Approximate values from a learned model (not simulated directly).

Crystal; Symmetry; Theory; Result
Fe2 O5 Th1; C2/c, #15; ML-r2SCAN+U shifted to the HSE06 gap; refractive index at long wavelengths 2.17
Al1 H6 Rh2; R-3m, #166; ML-r2SCAN; states at Fermi level 0.141 per eV per atom